Calculated results with some random noise added

We ran approximate HSE06 hybrid DFT on the Mg-Zn pair (Mg$_\text{Ga}$–Zn$_\text{Ga}$) in β-gallium oxide (C2/m) and found that its binding energy (positive if they attract) (Mg_Ga(-1) + Zn_Ga(0) → Mg_Ga–Zn_Ga(-1)) is 0.06 eV.
We ran approximate HSE06 hybrid DFT on the Sn-Zn pair (Sn$_\text{Si}$–Zn$_\text{Si}$) in diamond cubic silicon (Fd-3m) (remark: at or just beyond a band edge in HSE06) and found that its transition level below conduction band (+1/0) is 1.49 eV.
When a vacancy on the Al sublattice in theta-alumina is calculated with approximate HSE06 hybrid DFT, the transition level above valence band (0/-1) is 0.53 eV.
When an oxygen divacancy (V$_\text{O}$–V$_\text{O}$) in o-hafnium oxide (Pca2$_1$) is calculated with approximate HSE06 hybrid DFT, the binding energy (positive if they attract) (v_O(0) + v_O(0) → v_O–v_O(0)) is -0.41 eV.